{"formula": "La2RuAg2", "sg": "C2/m", "xc": "ML-r²SCAN", "imaginary dielectric function ε_2 (interband only) at 0.75 eV": 40}